| compound | symmetry | system | functional | remark | E(0/-) - E_VBM [eV] |
|---|---|---|---|---|---|
| Cr3KSi2O9 | #194 | interstitial H atom | ML-HSE06 | further charges may be stable | 3.47 |
| Ta6Ca3O11 | #164 | Ta self-interstitial | ML-HSE06 | further charges may be stable | 1.28 |
| Sc2YN3 | #164 | Mg-for-Y substitution | ML-HSE06 | further charges may be stable | 0.00 |
| CuNb3O8 | P21/c | N on O's site | ML-HSE06 | further charges may be stable | 0.12 |
| V2O11U2 | #15 | vanadium self-interstitial | ML-r2SCAN with HSE06 band edges | further charges may be stable | 3.32 |
| GeSi2As3 | #12 | C-for-As substitution | ML-DD-RSH-CAM | further charges may be stable | 0.21 |
| Tl2MoSe4 | P21/c | Sb on Mo's site | ML-HSE06 | further charges may be stable | 0.54 |
| Nb4Al3GaO16 | Imm2 | Ta on Nb's site | ML-HSE06 | further charges may be stable | 4.14 |
| CdMgGe2As4 | #82 | Li-for-Cd substitution | ML-r2SCAN+rVV10 with HSE06 band edges | further charges may be stable | 0.01 |
| BeAl4S7 | P1 | F on S's site | ML-HSE06 | further charges may be stable | 3.15 |
| GaIn2Cu3Se6 | #5 | Mg-for-Ga substitution | ML-HSE06 | further charges may be stable | 0.05 |
| NdSiWIO6 | Pbca | O vacancy | ML-r2SCAN with HSE06 band edges | further charges may be stable; 4f levels left out | 2.64 |
| Y4GaSbS9 | Aea2 | interstitial Sb | ML-HSE06 | further charges may be stable | 1.91 |
| Li2Mg2S3O12 | #60 | Cl-for-O substitution | ML-HSE06 | further charges may be stable | 3.97 |
| SrSc2TiS6 | R-3 | N on S's site | ML-r2SCAN+rVV10 with HSE06 band edges | further charges may be stable | 0.19 |
| Mg2B4Si5O18 | Cccm | Mg on B's site | ML-HSE06 | further charges may be stable | 0.95 |
| strontium molybdate | #88 | interstitial H atom | ML-HSE06 | further charges may be stable | 4.84 |
| SrCO3·H2O | #63 | O self-interstitial | ML-HSE06 | further charges may be stable | 2.88 |
| Ga10CdO16 | #160 | O on the Ga site | ML-DD-RSH-CAM | further charges may be stable | 3.23 |
| BeBSiN3 | #9 | Be on the B site | ML-r2SCAN with HSE06 band edges | further charges may be stable | 0.93 |
| Ra(OH)Cl | Pnma | Mg on Ra's site | ML-r2SCAN with HSE06 band edges | further charges may be stable | 5.83 |
| Si3As | #12 | Sn-for-Si substitution | ML-DD-RSH-CAM | further charges may be stable | 1.29 |
| scandium tantalate | #30 | vanadium-for-Sc substitution | ML-HSE06 | further charges may be stable | 4.20 |
| YPSe3Te | #2 | S-for-Se substitution | ML-r2SCAN+rVV10 with HSE06 band edges | further charges may be stable | 1.72 |